Compound & Symmetry & System & Functional & Remark & Result \\
\hline
SnMgLi2Se4 & I-42m, tetragonal & - & ML-r²SCAN+rVV10 & without LO-TO splitting & highest phonon wavenumber at q = 0 (without LO–TO splitting) 351 cm⁻¹ \\
YAP (AlYO3) & - & (100) surface plane, from the bulk band edges & ML-DFT-HSE06 & - & valence band maximum below the vacuum level 7.81 eV \\